# Machine-learning estimates (not first-principles results)

crystal & functional & remark & work of separation [J/m²] \\
\hline
orthorhombic AlGaN2(110) [wurtzite (10-10)] deposited on α-BiTaO4(010) & ML-r²SCAN+rVV10 & this method failed a lab check & 1.65 \\
hexagonal HfB2(0001) deposited on cubic TaC(100), fit 2 & ML-r²SCAN+rVV10 & this method failed a lab check & 3.90 \\